About these data: all values are estimated by a machine-learned model of the named method and are neither calculated nor measured. Some random noise has been added.

According to surrogate DFT-r2SCAN, the best-site segregation energy (interface minus semiconductor interior) for an interface between Sn and Si(111) containing Nb at an interstitial site (remark: an idealized interface) equals about -1.4 eV.
In the surrogate DFT-r2SCAN description of substitutional S located at the Si(001)/a-Sc$_{0.8}$Y$_{0.2}$O$_{1.5}$ boundary (remark: an idealized interface; a learned potential made the glass), the interface segregation energy (referenced to the dopant inside the semiconductor, negative if the best interface site attracts it) is about -1.05 eV.
Method: surrogate DFT-r2SCAN; property: solute segregation energy (energy with the dopant at its preferred interface site less that with it in the semiconductor); structure: an interface between Zr$_2$Si (relaxed from COD 2310931) and Ge(001) containing an extra Cu atom between lattice sites (remark: an idealized interface); value: -1.83 eV.
The value we adopt for the surrogate DFT-r2SCAN segregation energy per dopant atom of the HfN/Si(001) heterointerface hosting a substitutional Al atom (remark: an idealized interface) is about -1.19 eV.
The dopant segregation energy (positive if the dopant prefers the semiconductor interior to every interface site) obtained with surrogate DFT-r2SCAN for the B interstitial at the buried interface of Sr$_5$Si$_3$-covered SiGe(001) (remark: an idealized interface) is -2.3 eV.
Next is a substitutional Sn atom placed at the WN-on-Si(110) interface (remark: an idealized interface), where surrogate DFT-r2SCAN puts the segregation energy (negative when the best interface site is more stable than a site inside the semiconductor) at -0.2 eV.
